{"formula": "monoclinic Sr3Ga6Sn4Ge2O24", "sg": "P2/m, #10", "xc": "ML-r²SCAN", "CBM effective mass [m0]": 0.34}